Machine-learning estimates for possibly hypothetical materials (not simulated directly).

Calculations on Sm2Ti2O5S2 (I4/mmm) (at 300 K) with ML-DFT (r2SCAN) yield a phonon thermal conductivity κ$_{ph}$ in grains of size 100 nm of 3.98 W/m-K. Calculations on CuBiO$_2$ (P2$_1$/m, No. 11) (calculated at 300 K) with ML-r²SCAN+rVV10 yield a phonon thermal conductivity κ$_{ph}$ in grains of size 100 nm of 3.42 W/m-K. With ML-r²SCAN+U, we obtain for FeMoO₄ (iron molybdenum oxide) (Pbcn) (at 300 K) a phonon thermal conductivity κ$_{ph}$ in grains of size 100 nm of 3.32 W/m-K. Calculations on HgAlPSe (R3m) (at 300 K) with ML-r²SCAN+rVV10 yield a phonon thermal conductivity κ$_{ph}$ in grains of size 100 nm of 2.39 W/m-K. Calculations on SrBaTe$_2$ (P4/mmm, No. 123) (calculated at 300 K) with ML-r²SCAN+rVV10 yield a phonon thermal conductivity κ$_{ph}$ in grains of size 100 nm of 4.5 W/m-K. With ML-r²SCAN+rVV10, we obtain for WTeO$_6$ (Imma, No. 74) (calculated at 300 K) a phonon thermal conductivity κ$_{ph}$ in grains of size 100 nm of 13.3 W/m-K. With ML-r²SCAN+rVV10, we obtain for In$_2$NaAsS$_2$ (I-4m2, No. 119) (calculated at 300 K) a phonon thermal conductivity κ$_{ph}$ in grains of size 100 nm of 2.78 W/m-K. Calculations on AlEr$_3$S$_6$ (Cmc2$_1$, No. 36) (calculated at 300 K) with ML-DFT (r2SCAN) yield a phonon thermal conductivity κ$_{ph}$ in grains of size 100 nm of 1.89 W/m-K. With ML-r²SCAN+rVV10, we obtain for BiS$_5$ (C2, No. 5) (calculated at 300 K) a phonon thermal conductivity κ$_{ph}$ in grains of size 100 nm of 0.68 W/m-K. With ML-DFT (r2SCAN), we obtain for V6GaBiO18 (C2221) (at 300 K) a phonon thermal conductivity κ$_{ph}$ in grains of size 100 nm of 0.98 W/m-K. With ML-r²SCAN+U, we obtain for Cu2TiTeO6 (Fm-3m) (at 300 K) a phonon thermal conductivity κ$_{ph}$ in grains of size 100 nm of 2.89 W/m-K. Calculations on Tc$_2$BaF$_{11}$ (I4/mcm, No. 140) (calculated at 300 K) with ML-DFT (r2SCAN) yield a phonon thermal conductivity κ$_{ph}$ in grains of size 100 nm of 0.87 W/m-K.